Estimates for ideal, clean interfaces

| compound | functional | remark | result |
|---|---|---|---|
| YH2(111) on top of ZnF2(100) | estimated r²SCAN+rVV10 | this method failed a lab check: work of separation | interface separation energy 1.3 J m⁻² |
| CaPtO3(010) on top of Ag3PS4(010) | estimated r²SCAN+rVV10 | - | interface separation energy 0.9 J m⁻² |
| V3Si(110) on top of Pt(111) | estimated r²SCAN+rVV10 | - | interface separation energy 6.1 J m⁻² |
| P3121 IrGe4(0001) on P63/mmc Mg(10-10) | estimated r²SCAN+rVV10 | - | interface separation energy 2.2 J m⁻² |
| P21/c LaVO4(010) on Pm-3m Ca3SnO(110) | estimated r²SCAN+rVV10 | - | interface separation energy 1.1 J m⁻² |
| ZrTe(10-11) on top of Nb5N6(0001) | estimated r²SCAN+rVV10 | - | interface separation energy 1.7 J m⁻² |
| Pd7Se4(100) on top of NiGe(001) | estimated r²SCAN+rVV10 | - | interface separation energy 2.6 J m⁻² |
| NbGa3(101) on top of HfMo2(100) | estimated r²SCAN+rVV10 | - | interface separation energy 4.1 J m⁻² |
| Nb2Se3(10-1) on top of MgAg(100) | estimated r²SCAN+rVV10 | - | interface separation energy 1.3 J m⁻² |
| Cu2CdSnS4(001) on top of hexagonal CuAlO2(10-10) | estimated r²SCAN+rVV10 | - | interface separation energy 0.4 J m⁻² |
| P-3m1 ZrTe2(0001) on P-3m1 Ta2C(10-10) | estimated r²SCAN+rVV10 | - | interface separation energy 1.9 J m⁻² |
| TiRe(100) on top of PbF2(111) | estimated r²SCAN+rVV10 | this method failed a lab check: work of separation | interface separation energy 2 J m⁻² |
| Os(0001) on top of tetragonal MoO2(001) | estimated r²SCAN+rVV10 | - | interface separation energy 2.4 J m⁻² |
| NbGe2(0001) on top of P(010) | estimated r²SCAN+rVV10 | this method failed a lab check: work of separation | interface separation energy 1.1 J m⁻² |
| Y5Ge3(10-10) on top of Nb3Se4(10-10) | estimated r²SCAN+rVV10 | - | interface separation energy 2.1 J m⁻² |
| TiGa3(112) on top of hexagonal GaN(11-20) | estimated r²SCAN+rVV10 | this method failed a lab check: work of separation | interface separation energy 2.4 J m⁻² |
| Pd2B(101) on top of HgF2(110) | estimated r²SCAN+rVV10 | this method failed a lab check: work of separation | interface separation energy 1.1 J m⁻² |
| SrTl(100) on top of Co2Al9(001) | estimated r²SCAN+rVV10 | - | interface separation energy 1.9 J m⁻² |
| B13C2(01-12) on top of BaAg2(011) | estimated r²SCAN+rVV10 | - | interface separation energy 2.2 J m⁻² |
| AlGaN2(110) [wurtzite (10-10)] on top of ZnO(10-10) | estimated r²SCAN+rVV10 | - | interface separation energy 3.5 J m⁻² |
| P-6m2 LiPd(10-10) on Cmcm YGe3(010) | estimated r²SCAN+rVV10 | - | interface separation energy 3.1 J m⁻² |
| Pd(111)/HfC(001) (rock salt type) interface | estimated r²SCAN+rVV10 | this method has passed no lab check, and failed one on pairs that react | work of interfacial separation per unit area 3.2 J m⁻² |
| Cu(111) on Si2N2O(010) (sinoite structure) | estimated r²SCAN+rVV10 | this method failed its lab check | work of interfacial separation per unit area 1.8 J m⁻² |
| ZrGe2(010) on top of YbIn(111) | estimated r²SCAN+rVV10 | - | interface separation energy 2.1 J m⁻² |